Estimates for ideal, clean interfaces

crystal & functional & interfacial work of separation [J m⁻²] \\
\hline
film of PdCu$_3$(110) on Pt(100) & ML-estimated r²SCAN+rVV10 & 3.98 \\